ML estimates:

We ran ML-DFT-r2SCAN on GaSc3N4 (P-42m) (temperature: 300) and found that its lattice contribution to the thermal conductivity at 300 K (directional average, single isotope per element, r2SCAN + BTE) is 38 W m⁻¹ K⁻¹.

We ran ML-r2SCAN with HSE06 band edges on S_P in monoclinic ZnP₂ (P2₁/c, monoclinic) (in the growth regime where the defect forms most readily) (remark: further charges may be stable) and found that its E_form (EF at midgap) is 1.7 eV.

We ran ML-DFT-r2SCAN on monoclinic CaY₂O₄ (Pc, monoclinic) and found that its electronic contribution to the dielectric constant is 3.8.

We ran ML-DFT-r2SCAN on Ba6Pd2AgAu (R3) and found that its estimated energy band gap is 0.0 eV.